Surrogate-model predictions

Within estimated r2SCAN, the C interstitial carrying total charge +2 in monoclinic HfO2 is found to have a migration energy of 1.7 eV.
Within ML-predicted HSE06, B on the Si site paired with In on the C site in 4H-SiC is found to have a binding energy associated with B_Si(-1) + In_C(-1) → B_Si–In_C(-2) of 0.44 eV.